Predictions of a model fitted to DFT for possibly hypothetical materials:

We ran ML-HSE06 + spin-orbit coupling on the interface of GaAs1−xSbx (x = 0.3125) with In0.875Ga0.125As0.5625P0.4375 (substrate: InP(001)) (remark: this method failed a lab check) and found that its electron barrier from the first layer into the second is -0.25 eV.
We ran ML-HSE06 + spin-orbit coupling on the interface of In0.625Ga0.375As0.0625P0.9375 with In0.4375Al0.5625As0.375P0.625 (substrate: GaAs(001)) (remark: this method failed a lab check) and found that its electron barrier from the first layer into the second is 0.21 eV.
We ran ML-r2SCAN with HSE06 band edges on a N(O) center in MgCaSi2O6 [C2/c] (in the growth that favours it most) (remark: further charges may be stable) and found that its formation energy with Fermi level in mid gap is 1.34 eV.
When the Ba-Pd-Al compound Ba2Pd2Al3 [C2/m] is calculated with ML-r2SCAN meta-GGA, the bulk modulus is 55 GPa.
We ran ML-r2SCAN with HSE06's shift on amorphous As8Se47Mg45 (remark: a learned potential made the glass; this method failed a lab check) and found that its estimated Tauc gap is 2.60 eV.
When monolayer WSi2N4 contacted by CuZn (110) is calculated with ML-r2SCAN+rVV10 with HSE06 band edges (remark: this method failed a lab check), the electron barrier is 1.49 eV.
We ran an ML model of a dielectric-dependent hybrid + spin-orbit coupling on the interface of AgNbO3 with YScxIn1−xO3 (x = 0.25) (substrate: Ba0.5Sr0.5TiO3(001)) (remark: this method failed a lab check) and found that its electron barrier from the first layer into the second is 2.49 eV.
We ran ML-HSE06 hybrid DFT on palladium titanium sulfide (PdTi4S8) [C2/m] and found that its estimated band gap is 0.00 eV.
When In4SbSeBr8 [P21/c] is calculated with ML-r2SCAN+rVV10, the hole mass is 3.6 m_e.
When a Gd(Ca) center in MgCa2Li4Si2N6 [C2/m] is calculated with ML-r2SCAN with HSE06 band edges (remark: further charges may be stable; 4f levels left out), the transition level above valence band (0/-1) is 4.38 eV.
We ran ML-r2SCAN with HSE06 band edges on an O(i) center in columbite Ta2CdO6 (remark: further charges may be stable) and found that its transition level above valence band (+1/0) is 1.30 eV.
We ran ML-r2SCAN meta-GGA on Nb2C [Pbcn] (remark: without LO-TO splitting) and found that its top optical phonon is 680 cm⁻¹.